Values estimated by a neural network for materials that may not exist

We ran ML-r2SCAN+rVV10 on a-WO$_3$-TiO$_2$ (46 mol% TiO$_2$, balance WO$_3$) (remark: a learned potential made the glass) and found that its Young's modulus of elasticity is 55 GPa.
We ran ML-HSE06 on Ti-site Al in Ti2KN3 [Cmc2_1, No. 36] (remark: further charges may be stable) and found that its transition level ε(-1/0) measured from the VBM is 0.4 eV.